Estimates for ideal, clean interfaces

{"compound": "F-43m TiNiSn(110) on Pnma Na2S5(110)", "method": "surrogate r2SCAN+rVV10", "ideal work of separation [J m⁻²]": 2.21}
{"compound": "cubic Nb₃Pt(111) grown on cubic ZnS(111)A", "method": "surrogate r2SCAN+rVV10", "remark": "this method failed a lab check: work of separation", "ideal work of separation [J m⁻²]": 2.77}
{"compound": "cubic Cr(110) grown on trigonal TiSe₂(0001)", "method": "surrogate r2SCAN+rVV10", "ideal work of separation [J m⁻²]": 1.95}
{"compound": "Fm-3m Ag(100) on F-43m InP(111)A", "method": "surrogate r2SCAN+rVV10", "remark": "this method failed a lab check: work of separation", "ideal work of separation [J m⁻²]": 1.5}